These calculated values have been blurred a little, so none is exact

* GaAs, Ga on the As site: approximate hybrid DFT (HSE06) (0/1+) level relative to the valence band maximum -0.01 eV
* HfZrO4 [Pc], F on O's site next to Y on Zr's site, an ordered alloy: approximate hybrid DFT (HSE06) pairing energy (E<sub>F</sub> at the CBM, positive if bound) 0.24 eV
* 4H-SiC, complex of B at the Si position and Ga at the Si position: approximate hybrid DFT (HSE06) pairing energy (B<sub>Si</sub><sup>×</sup> + Ga<sub>Si</sub>′ → (B<sub>Si</sub>-Ga<sub>Si</sub>)′, positive if bound) -0.27 eV
* HfSiO4 [I41/amd], Zn migration by the interstitial mechanism, zircon-type, charge +2: approximate DFT (r2SCAN) migration energy (E<sub>m</sub>) parallel to [0 0 1] 0.21 eV
* monoclinic ZrO2 [P21/c], Mg on Zr's site next to Mg on Zr's site: approximate hybrid DFT (HSE06) (remark: the host may rearrange around Mg_Zr–Mg_Zr(-1)) (2−/1−) level relative to the valence band maximum 2.23 eV
* C-type Sc<sub>2</sub>O<sub>3</sub>, complex of Zr at the Sc position and Zr at the Sc position: approximate hybrid DFT (HSE06) pairing energy (Zr<sub>Sc</sub>′ + Zr<sub>Sc</sub>′ → (Zr<sub>Sc</sub>-Zr<sub>Sc</sub>)′′, positive if bound) 0.21 eV
* MgO, complex of Ti at the Mg position and a vacant Mg site: approximate hybrid DFT (HSE06) (1−/0) level relative to the valence band maximum 3.57 eV
* Si, complex of substitutional Sb and substitutional Se: approximate hybrid DFT (HSE06) (1+/2+) level relative to the valence band maximum 0.39 eV
* wurtzite AlN [P63mc], S on N's site next to a vacancy of N: approximate hybrid DFT (HSE06) (2+/3+) level relative to the valence band maximum -0.32 eV
* cubic Y<sub>2</sub>O<sub>3</sub>, complex of Hf at the Y position and a H interstitial defect: approximate hybrid DFT (HSE06) pairing energy (Hf<sub>Y</sub><sup>×</sup> + H<sub>i</sub>′ → (Hf<sub>Y</sub>-H<sub>i</sub>)′, positive if bound) -0.07 eV
* monoclinic HfO2 [P21/c], W on Hf's site next to a vacancy of O: approximate hybrid DFT (HSE06) pairing energy (W<sub>Hf</sub>′ + Va<sub>O</sub><sup>×</sup> → (W<sub>Hf</sub>-Va<sub>O</sub>)′, positive if bound) 1.4 eV
* α-Al2O3 [R-3c], Ca on Al's site next to interstitial Cu: approximate hybrid DFT (HSE06) (remark: the host may rearrange around Ca_Al–Cu_i(-2)) (2−/0) level relative to the valence band maximum 7.37 eV
* Si<sub>2</sub>N<sub>2</sub>O [No. 36], complex of O on the N site and a vacant Si site: approximate hybrid DFT (HSE06) (remark: O_N–v_Si can rearrange into a lower defect; v_Si can rearrange into a lower defect) pairing energy (neutral defects, positive if bound) 4.61 eV
* h-BN [P63/mmc], Al on B's site next to Si on B's site: approximate hybrid DFT (HSE06) pairing energy (Al<sub>B</sub><sup>×</sup> + Si<sub>B</sub><sup>×</sup> → (Al<sub>B</sub>-Si<sub>B</sub>)<sup>×</sup>, positive if bound) 0.48 eV
* ordered crystalline ZnGaInO<sub>4</sub>, interstitial Co diffusion, 2+ charge state, unpaired electrons: 3: approximate DFT (r2SCAN) migration energy (E<sub>m</sub>) parallel to [0 1 0] 0.14 eV
* zinc blende SiGe [No. 216], complex of B at the Ge position and a F interstitial defect, chemically ordered alloy: approximate hybrid DFT (HSE06) (remark: B_Ge–F_i(0) can rearrange into a lower defect; B_Ge–F_i can rearrange into a lower defect; F_i(+1) can rearrange into a lower defect; F_i can rearrange into a lower defect) pairing energy (B<sub>Ge</sub>′ + F<sub>i</sub><sup>•</sup> → (B<sub>Ge</sub>-F<sub>i</sub>)<sup>×</sup>, positive if bound) 0.99 eV